formula  space group  theory  remark  result
In0.375Ga0.625As0.8125Sb0.1875/InSb0.4375As0.5625 heterojunction on a (110) InAs substrate  -  ML-HSE06 + spin-orbit coupling  this method failed a lab check  band offset CBM(second layer) − CBM(first layer) 0.29 eV
Hg0.0625Zn0.6875Mg0.25Se/In0.3125Al0.6875As0.5625Sb0.4375 on InP(001)  -  ML-HSE06 + spin-orbit coupling  this method failed a lab check  band offset CBM(second layer) − CBM(first layer) 0.52 eV
Sr4Ba2Hf5TiO18  P-3m1  ML-DFT-r2SCAN  without LO-TO splitting  highest phonon wavenumber at q = 0 (without LO–TO splitting) 835 cm-1
amorphous Ta38Hf31Sc31 oxide  -  ML-DFT-r2SCAN  a learned potential made the glass  static dielectric constant ε0 19.6
monoclinic Mg4Cd2Cu3Br18  C2/m, monoclinic  ML-r2SCAN+U+rVV10  -  average electron effective mass 14.1 mₑ
Ge/Ge0.53125Si0.46875 heterojunction on a (001) Si0.25Ge0.75 substrate  -  ML-HSE06 + spin-orbit coupling  this method failed a lab check  band offset VBM(first layer) − VBM(second layer) 0.40 eV
In0.0625Ga0.9375As/Al0.25Ga0.75As0.8125Sb0.1875 on In0.3125Al0.6875P(001)  -  ML-HSE06 + spin-orbit coupling  this method failed a lab check  band offset CBM(second layer) − CBM(first layer) 0.29 eV
glassy 37Nb2O5–63ZrO2 (mol%)  -  ML-DFT-r2SCAN  a learned potential made the glass  static dielectric constant ε0 23.4